Approximate values: calculated results with some random noise added.

With the approximate HSE06 hybrid DFT functional, the metastable charge-state transition level (+3/+2) under the CBM for S on C's site next to interstitial H in 4H-SiC (P63mc) (remark: S_C–H_i(+3) is lower with its parts further apart) works out to 2.5 eV.
According to approximate HSE06 hybrid DFT, the charge-state transition level (+2/+1) under the CBM for the rhenium–hydrogen complex (Re_W–H_i) in 2H-WSe2 equals about 0.48 eV.
Property: complex binding energy for (Ge_Si–C_i)^{+2} from Ge_Si^{0} + C_i^{+2} (positive means attraction); system: Ge on Si's site next to interstitial C in 4H-SiC (P63mc); approximate r2SCAN meta-GGA value: -0.6 eV.
Estimated p-type SBH for ZrPd3 on AlGaN2(000-1) (remark: this method failed its lab check) (approximate r2SCAN with HSE06 band edges): about 2.15 eV.
The table lists the approximate dielectric-dependent hybrid+SOC valence-band edge of the first layer above that of the second layer for the Sr0.5Ba0.5HfO3/strontium zirconate heterojunction, strained to LaIn0.5Y0.5O3 (001) as 0.12 eV.
With the approximate r2SCAN meta-GGA functional, the unrelaxed work of separation for a film of W3Hf on a-HfSiO4 (remark: a learned potential made the glass) works out to about 2.41 J/m^2.
The approximate HSE06 hybrid DFT prediction for the charge-state transition level (+1/0) under the CBM of the calcium–hydrogen complex (Ca_Ga–H_i) in beta-Ga2O3 is about 3.58 eV.
